# Properties predicted by machine learning for real and hypothetical materials (not first-principles results)

[ML-HSE06 + SOC] GaAsSb (Sb content 31.25%)–AlP heterointerface on AlAs0.9375P0.0625(110) (remark: this method failed a lab check): conduction band offset (AlP relative to GaAs0.6875Sb0.3125) = -0.26 eV
[ML-r²SCAN] trigonal Cu9Ge (P31m): estimated bandgap = 0.00 eV
[ML-r²SCAN] TaNb2Ti3 (P-3m1), (10-14) surface: work function Φ = 4.04 eV
[ML-r²SCAN and HSE06] triclinic Cs2Ba2CeAl2F16 (P-1): ε∞ = 2.20
[ML-r²SCAN] amorphous Si37La24Mg20Ti19 oxide (remark: a learned potential made the glass): formation energy = -3.20 eV atom⁻¹
[ML-HSE06] orthorhombic SrBa2PtO5 (Immm): estimated bandgap = 1.31 eV
[ML-r²SCAN+rVV10] Hf-Ga-O glass (cation ratio Hf:Ga = 73:27) (remark: a learned potential made the glass): Young's modulus E = 141 GPa
[an ML model of the study of adsorption in HSE06+D4 (starting from r²SCAN's structures)] tetragonal copper(II) selenide(121) surface (P42/m): S adsorption energy (HSE06+D4) = 0.35 eV
[ML-r²SCAN with HSE06 band edges] Ti2AlC/Ge (110) interface (remark: this method failed a lab check): n-type Schottky barrier = 0.42 eV
[ML-HSE06] tetragonal ZrGeWO6 (P42nm): estimated bandgap = 1.76 eV
[ML-r²SCAN+rVV10] P4/nmm Ta2Se(001) on Fm-3m SnTe(100) (remark: this method failed a lab check): work of interfacial separation = 0.41 J/m²
[ML-r²SCAN] hexagonal Mg4Pd2In (P63/mmc): formation energy per atom = -0.46 eV atom⁻¹